# Values estimated by a neural network for known or invented materials (not simulated directly)

Compound	Symmetry	Case	Method	Remark	Result
Ga2O5Ti	P1, no. 1	Si_O defect	ML-DD-RSH-CAM	further charges may be stable	E(0/-) - E_VBM 4.49 eV
β-Al0.5In0.5GaO3/β-Al0.5In0.25Ga1.25O3 on β-In0.5Ga1.5O3(−201)	-	-	an ML model of a dielectric-dependent hybrid + spin-orbit coupling	this method failed a lab check	valence-band offset (β-Al0.5In0.5GaO3 minus β-Al0.5In0.25Ga1.25O3) 0.15 eV
Cu2As/GaN(000-1) metal-semiconductor junction	-	-	ML-r²SCAN with HSE06 band edges	this method failed a lab check	n-type Schottky barrier 2.01 eV
largely disordered Mo3La/a-ZrO2, with 4.5 O/nm² at the interface	-	-	ML-DFT (r2SCAN)	a learned potential made the glass	unrelaxed work of separation 3.66 J/m^2
non-crystalline magnesium silicon lanthanum oxynitride (Mg0.45Si0.4La0.15O1.091N0.256)	-	-	an ML model of a learned potential	-	density 3.56 g cm⁻³
C	P63/mmc	dilute Cr solute	ML-r²SCAN+rVV10	-	solution energy E_sol (elemental solute reference) 5.00 eV
Ba2HoNbO6	P21/c	at 300 K	ML-DFT (r2SCAN)	-	κ_L (isotopically pure) 2.05 W/(m·K)
non-crystalline Ge–P–Te–Se (22 at.% Ge, 14 at.% P, 33 at.% Te and 31 at.% Se)	-	-	ML-DFT (r2SCAN)	a learned potential made the glass	static relative permittivity 15.6
F12Mn2NiSn2Zn	P-31c, no. 163	-	ML-r²SCAN+U	-	m_h* 2.47 m₀
non-crystalline SiMgYOx (Si:Mg:Y = 77:13:10)	-	-	ML-hybrid DFT (HSE06)	a learned potential made the glass	estimated gap with tail states 5.80 eV
ZnMnTe2	R3m	-	ML-r²SCAN and r²SCAN+rVV10	-	static relative permittivity 9.5
ordered Sc0.5In0.5N	R-3m, no. 166	V_N defect	ML-DD-RSH-CAM	further charges may be stable	E(+/0) - E_VBM 2.61 eV